At the ML-r2SCAN+rVV10 with HSE06 band edges level, the chalcopyrite CuBS2(101)/cubic InP(110) interface shows a barrier height for holes going from the film to the substrate of -0.02 eV. According to ML-r²SCAN, amorphous Hf44Te56 (remark: a learned potential made the glass) has a static k value of 19.1. At the ML-r2SCAN+rVV10 level, glassy Te0.39As0.32Ge0.29 (remark: a learned potential made the glass) shows a per-atom formation energy of 0.08 eV per atom. According to ML-HSE, TiGeO4 (No. 141) has a predicted band gap of 4.41 eV.